Surrogate-model predictions

With ML-predicted r2SCAN+rVV10, we obtain for NiTe2(0001) deposited on PdSb2(100) a work of separation of 0.67 J/m².

With ML-predicted r2SCAN+rVV10, we obtain for Im-3m W(110) on P-3m1 SrMg2Bi2(0001) (remark: this method failed a lab check: work of separation) a work of separation of 1.94 J/m².

With ML-predicted r2SCAN+rVV10, we obtain for NdZn(100) deposited on GeAsSe(001) (remark: this method failed a lab check: work of separation) a work of separation of 1.91 J/m².

With ML-predicted r2SCAN+rVV10, we obtain for Fm-3m NiSi2(111) on C2/m TaAs2(20-1) a work of separation of 1.75 J/m².

Calculations on the Ag(111)/Nb2C(01−11) interface with ML-predicted r2SCAN+rVV10 (remark: this method has passed no lab check, and failed one on pairs that react) yield a work of separation of 2.42 J/m².

Calculations on P-3m1 Ge2As2Te5(0001) on P63mc InN(0001)A with ML-predicted r2SCAN+rVV10 yield a work of separation of 1.08 J/m².

With ML-predicted r2SCAN+rVV10, we obtain for HfSi2(010) deposited on RbLaSe2(11-20) (remark: this method failed a lab check: work of separation) a work of separation of 1.06 J/m².

With ML-predicted r2SCAN+rVV10, we obtain for HoHg(111) deposited on InSe(0001) (P6_3/mmc) (remark: this method failed a lab check: work of separation) a work of separation of 1.88 J/m².

With ML-predicted r2SCAN+rVV10, we obtain for Fm-3m Co(100) on Pbcn W2C(111) a work of separation of 4.56 J/m².

Calculations on LaRh2(110) deposited on SiGe(110) with ML-predicted r2SCAN+rVV10 (remark: this method failed a lab check: work of separation) yield a work of separation of 3.37 J/m².

Calculations on AuSn(10-11) deposited on AgScO2(01-12) with ML-predicted r2SCAN+rVV10 (remark: this method failed a lab check: work of separation) yield a work of separation of 0.9 J/m².

With ML-predicted r2SCAN+rVV10, we obtain for ScRh3(100) deposited on Sb2S3(101) (remark: this method failed a lab check: work of separation) a work of separation of 2.52 J/m².